Estimated by a model fitted to DFT

4H-SiC, V_Si vacancy beside P replacing a C atom by ML-HSE06 (remark: shallow levels aren't counted) → -2/-3 thermodynamic level (from VBM) 2.78 eV
orthorhombic Si2N2O, single C atom replacing N adjacent to the Hf-on-Si substitution by ML-estimated HSE06 (remark: shallow levels aren't counted) → transition level above valence band (0/-1) 2.51 eV